* film of AuSn (0001) on InGaSb2 (100) [zincblende (110)]: ML-r2SCAN+rVV10 with HSE06 band edges (remark: this method failed a lab check) electron Schottky barrier 0.1 eV
* In0.25Al0.75P0.875Sb0.125–AlAs1−xPx (x = 0.75) heterointerface, coherently strained to (001)-oriented GaAs: ML-HSE06 + spin-orbit coupling (remark: this method failed a lab check) valence-band edge of In0.25Al0.75P0.875Sb0.125 above that of AlAs0.25P0.75 0.3 eV
* amorphous B2O3–Al2O3–TiO2 (61.5 mol% B2O3, 22 mol% Al2O3, 16.5 mol% TiO2): ML-r2SCAN+rVV10 (remark: a learned potential made the glass) tensile modulus 54 GPa
* Cs2MgZnBr6 in Fm-3m, (211) surface: ML-r2SCAN+rVV10 VBM depth below vacuum 6.7 eV
* Bi3Fe3O12RaTi in P1, No. 1: ML-r2SCAN+U shear modulus 45 GPa
* Ca6Ge9Te2 in Fmmm, No. 69, neutral Ca vacancy, Ca-rich: ML-r2SCAN meta-GGA defect formation enthalpy ΔH_f 3.2 eV
* amorphous Ge15As7Te64S14 (at.%): an ML model of a learned potential ρ 5.0 g/cm3
* Cd16Cu8MnSe32Zn7 in I-4, No. 82: ML-r2SCAN+rVV10 K_0 62 GPa
* amorphous Si0.69P0.31O1.97N0.13: ML-r2SCAN+rVV10 (remark: a learned potential made the glass) energy of formation from the elements -2.6 eV atom⁻¹
* ZnS1−xTex (x = 0.4375)–AlAs1−xSbx (x = 0.1875) heterointerface, coherently strained to (001)-oriented GaAs: ML-HSE06 + spin-orbit coupling (remark: this method failed a lab check) valence-band edge of ZnS0.5625Te0.4375 above that of AlAs0.8125Sb0.1875 -0.4 eV
* amorphous Al2O3–Nb2O5–SiO2–La2O3 (33.9 mol% Al2O3, 33.9 mol% Nb2O5, 21.4 mol% SiO2, 10.7 mol% La2O3): ML-r2SCAN+rVV10 (remark: a learned potential made the glass) tensile modulus 91 GPa
* Sc in Cu at 800 K: ML-r2SCAN meta-GGA GB segregation free energy -0.8 eV
* amorphous Ge27Sb11Ga14Se48: ML-r2SCAN with HSE06's shift (remark: a learned potential made the glass; this method failed a lab check) estimated Tauc gap 0.9 eV
* zinc in hexagonal close-packed cobalt at 800 K: ML-r2SCAN meta-GGA GB segregation free energy -0.1 eV
* bcc tungsten (100) covered by cubic zirconia (110): ML-r2SCAN+rVV10 (remark: this method failed a lab check) interfacial work of separation 2.8 J/m^2
* Cu6MoSiS8 in P63mc, at 300 K: ML-r2SCAN meta-GGA κ_L (isotopically pure) 6 W/m·K
* GeP4Sn2 in P-1, No. 2: ML-r2SCAN+rVV10 estimated electronic band gap 0.4 eV
* monolayer tin monoxide supported on PtTe: ML-r2SCAN+rVV10 with HSE06 band edges (remark: this method failed a lab check) electron Schottky barrier 2.4 eV
* Gd2CrAsP3H3 in Cmc21: ML-HSEsol total (electronic + ionic) dielectric constant 17
* amorphous Ga68As13Se19 (at.%): ML-r2SCAN+D3 (remark: a learned potential made the glass) form. energy -0.4 eV atom⁻¹
* La2RhAg in P21/m: ML-r2SCAN meta-GGA enthalpy of formation -0.5 eV atom⁻¹
* Zr2RhMo3 in Cm, (111) surface: ML-r2SCAN meta-GGA surface formation energy 2.5 J/m^2
* HfTiO3F in C2/m: ML-HSE06 hybrid DFT estimated electronic band gap 2.6 eV
* ZnC6H2O4In2·2H2O in P-1, No. 2: ML-r2SCAN and r2SCAN+rVV10 total (electronic + ionic) dielectric constant 5.6
* BiIn2Te in P-4m2, No. 115: ML-HSE06 hybrid DFT estimated electronic band gap 0.0 eV
* amorphous Si58H37O5 at 2.523 g/cm³: ML-r2SCAN+rVV10 (remark: a learned potential made the glass) energy of formation from the elements 0.0 eV atom⁻¹
* amorphous Ga77Sb23 (at.%): ML-HSE06 hybrid DFT (remark: a learned potential made the glass) estimated energy gap excluding band tails 1.6 eV
* GaGdO3 in P-1, No. 2: ML-r2SCAN+U and HSE06 total (electronic + ionic) dielectric constant 13
* amorphous Si0.94Al0.06O1.64N0.22: ML-r2SCAN with HSE06's shift (remark: a learned potential made the glass; this method failed a lab check) estimated Tauc gap 6.4 eV
* Au2FePd in Cm, No. 8: ML-r2SCAN meta-GGA free-carrier plasma frequency 5.6 eV
* film of copper (100) on potassium azide (112): ML-r2SCAN+rVV10 with HSE06 band edges (remark: this method failed a lab check) electron Schottky barrier 2.4 eV
* Ba2ZnN2 (110) covered by thorium disulfide (011), lattice match 2: ML-r2SCAN+rVV10 (remark: this method failed a lab check) interfacial work of separation 1.0 J/m^2